Machine-learning estimates for possibly hypothetical materials

RbBa2Ta3O10 (space group P4/mmm)
functional: ML-r²SCAN shifted to the HSE06 gap
589 nm refractive index: 2.01

La4Ni3S4N (space group C2/m)
functional: ML-DFT (r2SCAN)
cohesion energy: 5.51 eV atom⁻¹

Zn3MoO6 (space group P3)
functional: ML-DFT (r2SCAN)
hole polaron binding energy: 244 meV

Sr3Sn5 (space group Fddd)
functional: ML-DFT (r2SCAN)
spectral position of the reflectivity minimum: 502 nm

Rb2CdCl2F2 (space group I4/mmm)
functional: ML-r²SCAN shifted to the HSE06 gap
optical absorption edge at 10 μm⁻¹ (direct transitions only): 6.36 eV

Ca2ZrAu4Zn3 (space group P-4m2)
functional: ML-DFT (r2SCAN)
mean sound velocity v_m: 1.61 km s⁻¹

SrNd2FeS5 (space group I4/mcm)
functional: ML-DFT (r2SCAN)
Debye characteristic temperature: 321 K

CaHg3Ti4O12 (space group R3)
functional: ML-DFT (r2SCAN)
D_calc: 7.51 g/cm³